Output of a DFT surrogate (not calculations):

rhombohedral Pb2CaNa2Cs4F14 in R3, no. 146 by ML-r²SCAN -> average electron effective mass 3 mₑ
rhombohedral Pb4BaCl10 in R-3m, no. 166 by ML-r2SCAN+rVV10 -> average electron effective mass 0.7 mₑ
W7Mo24Pd in Fm-3m, (311) surface by ML-r²SCAN -> E_surf 3.3 J m-2
Sc3RuC4/InAlP2(001) Schottky junction by ML-r2SCAN with HSE06 band edges (remark: this method failed a lab check) -> ΦBn 0.8 eV
film of In(101) on MgWO4(−111) by ML-r2SCAN+rVV10 with HSE06 band edges -> ΦBn 0.5 eV
triclinic W2Dy2O9 in P-1, no. 2 by ML-r2SCAN and HSE06 -> static dielectric constant κ 18
a-Nb2O5-La2O3 (molar ratio 69:31) by ML-r2SCAN+rVV10 (remark: a learned potential made the glass) -> elastic modulus 72 GPa
amorphous P2O5/Al2O3-doped SiO2 (6.2 mol% P2O5 and 6.2 mol% Al2O3) by ML-r2SCAN+rVV10 (remark: a learned potential made the glass) -> energy of formation ΔEf -2.9 eV/atom